A fitted model's guesses for known or invented materials (not first-principles results).

With ML-HSE06 + SOC, we obtain for the Si0.09375Ge0.90625/InP heterojunction grown on InAs0.9375Sb0.0625(110) (remark: this method failed a lab check) an E_v(Si0.09375Ge0.90625) - E_v(InP) of 0.95 eV.
Calculations on the In0.25Al0.4375Ga0.3125N/Al0.6875Ga0.3125N heterojunction grown on AlN(0001) with ML-HSE06 + SOC (remark: this method failed a lab check) yield an E_v(In0.25Al0.4375Ga0.3125N) - E_v(Al0.6875Ga0.3125N) of 0.66 eV.
With ML-HSE06 + SOC, we obtain for the AlAs0.75Sb0.25/In0.625Al0.375As0.625P0.375 heterojunction grown on InAs(001) (remark: this method failed a lab check) an E_v(AlAs0.75Sb0.25) - E_v(In0.625Al0.375As0.625P0.375) of 0.13 eV.
Calculations on the Mg0.3125Zn0.6875O/Cd0.25Zn0.75O heterojunction grown on ZnO(0001) with ML-HSE06 + SOC (remark: this method failed a lab check) yield an E_v(Mg0.3125Zn0.6875O) - E_v(Cd0.25Zn0.75O) of -0.35 eV.
With ML-HSE06 + SOC, we obtain for Al0.5625Ga0.4375As0.8125Sb0.1875/Al0.25Ga0.75As0.625Sb0.375 on GaP(110) (remark: this method failed a lab check) an E_v(Al0.5625Ga0.4375As0.8125Sb0.1875) - E_v(Al0.25Ga0.75As0.625Sb0.375) of -0.42 eV.
With ML-HSE06 + SOC, we obtain for In0.375Ga0.625As0.3125P0.6875/In0.375Ga0.625P on GaAs(110) (remark: this method failed a lab check) an E_v(In0.375Ga0.625As0.3125P0.6875) - E_v(In0.375Ga0.625P) of 0.19 eV.
With ML-HSE06 + SOC, we obtain for In0.9375Ga0.0625As0.875P0.125/In0.6875Ga0.3125As on GaSb(001) (remark: this method failed a lab check) an E_v(In0.9375Ga0.0625As0.875P0.125) - E_v(In0.6875Ga0.3125As) of -0.11 eV.
Calculations on In0.3125Al0.6875P/AlSb on Al0.5Ga0.5As0.25Sb0.75(001) with ML-HSE06 + SOC (remark: this method failed a lab check) yield an E_v(In0.3125Al0.6875P) - E_v(AlSb) of -0.73 eV.
Calculations on the In0.5625Ga0.4375As0.75Sb0.25/Al0.9375Ga0.0625Sb heterojunction grown on InAs(001) with ML-HSE06 + SOC (remark: this method failed a lab check) yield an E_v(In0.5625Ga0.4375As0.75Sb0.25) - E_v(Al0.9375Ga0.0625Sb) of 0.04 eV.
With ML-HSE06 + SOC, we obtain for In0.1875Ga0.8125As0.6875Sb0.3125/GaAs on GaAs(001) (remark: this method failed a lab check) an E_v(In0.1875Ga0.8125As0.6875Sb0.3125) - E_v(GaAs) of 0.56 eV.
Calculations on the In0.5Ga0.5Sb/In0.75Ga0.25Sb heterojunction grown on In0.5Al0.5Sb(110) with ML-HSE06 + SOC (remark: this method failed a lab check) yield an E_v(In0.5Ga0.5Sb) - E_v(In0.75Ga0.25Sb) of -0.07 eV.
Calculations on the Si0.09375Ge0.90625/Si0.875Sn0.125 heterojunction grown on Si0.5Ge0.5(001) with ML-HSE06 + SOC (remark: this method failed a lab check) yield an E_v(Si0.09375Ge0.90625) - E_v(Si0.875Sn0.125) of 0.46 eV.
Calculations on the In0.875Ga0.125As/Al0.5Ga0.5As0.625Sb0.375 heterojunction grown on In0.8125Ga0.1875P(001) with ML-HSE06 + SOC (remark: this method failed a lab check) yield an E_v(In0.875Ga0.125As) - E_v(Al0.5Ga0.5As0.625Sb0.375) of 0.02 eV.
With ML-HSE06 + SOC, we obtain for the In0.1875Al0.625Ga0.1875N/In0.125Al0.375Ga0.5N heterojunction grown on GaN(10−10) (remark: this method failed a lab check) an E_v(In0.1875Al0.625Ga0.1875N) - E_v(In0.125Al0.375Ga0.5N) of -0.14 eV.
Calculations on the In0.5625Al0.4375P/In0.4375Al0.5625As heterojunction grown on GaAs(001) with ML-HSE06 + SOC (remark: this method failed a lab check) yield an E_v(In0.5625Al0.4375P) - E_v(In0.4375Al0.5625As) of -0.55 eV.
Calculations on the CdS0.125Se0.875/In0.3125Al0.6875As0.875Sb0.125 heterojunction grown on InP(001) with ML-HSE06 + SOC (remark: this method failed a lab check) yield an E_v(CdS0.125Se0.875) - E_v(In0.3125Al0.6875As0.875Sb0.125) of -0.70 eV.
Calculations on the In0.5Ga0.5As/In0.0625Al0.9375P heterojunction grown on Al0.4375Ga0.5625P(001) with ML-HSE06 + SOC (remark: this method failed a lab check) yield an E_v(In0.5Ga0.5As) - E_v(In0.0625Al0.9375P) of 1.39 eV.
Calculations on the InAs0.625Sb0.375/Al0.0625Ga0.9375Sb heterojunction grown on GaAs(001) with ML-HSE06 + SOC (remark: this method failed a lab check) yield an E_v(InAs0.625Sb0.375) - E_v(Al0.0625Ga0.9375Sb) of -0.21 eV.
Calculations on the AlAs0.875P0.125/Hg0.1875Cd0.8125S heterojunction grown on InP(110) with ML-HSE06 + SOC (remark: this method failed a lab check) yield an E_v(AlAs0.875P0.125) - E_v(Hg0.1875Cd0.8125S) of 0.92 eV.
With ML-HSE06 + SOC, we obtain for the In0.25Ga0.75N/Al0.75Ga0.25N heterojunction grown on GaN(0001) (remark: this method failed a lab check) an E_v(In0.25Ga0.75N) - E_v(Al0.75Ga0.25N) of 0.72 eV.
Calculations on the Si0.4375Ge0.5Sn0.0625/Si heterojunction grown on Si(001) with ML-HSE06 + SOC (remark: this method failed a lab check) yield an E_v(Si0.4375Ge0.5Sn0.0625) - E_v(Si) of 0.75 eV.
With ML-HSE06 + SOC, we obtain for the Zn0.375Cd0.3125Mg0.3125Se/In0.0625Al0.9375As heterojunction grown on MgS0.375Se0.625(001) (remark: this method failed a lab check) an E_v(Zn0.375Cd0.3125Mg0.3125Se) - E_v(In0.0625Al0.9375As) of -0.80 eV.
With ML-HSE06 + SOC, we obtain for the Al0.0625Ga0.9375As0.1875Sb0.8125/AlSb heterojunction grown on CdS0.125Se0.875(110) (remark: this method failed a lab check) an E_v(Al0.0625Ga0.9375As0.1875Sb0.8125) - E_v(AlSb) of 0.31 eV.
With ML-HSE06 + SOC, we obtain for the In0.1875Al0.5Ga0.3125Sb/In0.5Al0.5As0.625Sb0.375 heterojunction grown on GaSb(001) (remark: this method failed a lab check) an E_v(In0.1875Al0.5Ga0.3125Sb) - E_v(In0.5Al0.5As0.625Sb0.375) of 0.39 eV.
Calculations on InAs/Al0.5In0.5As0.3125Sb0.6875 on InAs(001) with ML-HSE06 + SOC (remark: this method failed a lab check) yield an E_v(InAs) - E_v(Al0.5In0.5As0.3125Sb0.6875) of -0.35 eV.
With ML-HSE06 + SOC, we obtain for the Si0.5625Ge0.4375/In0.625Ga0.375As0.5P0.5 heterojunction grown on Ge(001) (remark: this method failed a lab check) an E_v(Si0.5625Ge0.4375) - E_v(In0.625Ga0.375As0.5P0.5) of 0.23 eV.
Calculations on the InAs0.25P0.75/Hg0.625Mg0.375Se0.75Te0.25 heterojunction grown on InP(001) with ML-HSE06 + SOC (remark: this method failed a lab check) yield an E_v(InAs0.25P0.75) - E_v(Hg0.625Mg0.375Se0.75Te0.25) of -0.08 eV.
Calculations on the InAs/CdS heterojunction grown on MgS0.3125Se0.6875(001) with ML-HSE06 + SOC (remark: this method failed a lab check) yield an E_v(InAs) - E_v(CdS) of 1.54 eV.
Calculations on the GaAs0.625Sb0.375/AlAs0.5Sb0.5 heterojunction grown on InP(001) with ML-HSE06 + SOC (remark: this method failed a lab check) yield an E_v(GaAs0.625Sb0.375) - E_v(AlAs0.5Sb0.5) of 0.44 eV.
Calculations on Si0.75Ge0.25/Si0.4375Ge0.5625 on Ge0.9Sn0.1(001) with ML-HSE06 + SOC (remark: this method failed a lab check) yield an E_v(Si0.75Ge0.25) - E_v(Si0.4375Ge0.5625) of -0.14 eV.
Calculations on the Zn0.875Cd0.125Se/Ge heterojunction grown on Zn0.875Cd0.125Se(001) with ML-HSE06 + SOC (remark: this method failed a lab check) yield an E_v(Zn0.875Cd0.125Se) - E_v(Ge) of -1.45 eV.
Calculations on the In0.4375Ga0.5625As/In0.75Ga0.25As0.3125P0.6875 heterojunction grown on GaAs(001) with ML-HSE06 + SOC (remark: this method failed a lab check) yield an E_v(In0.4375Ga0.5625As) - E_v(In0.75Ga0.25As0.3125P0.6875) of 0.31 eV.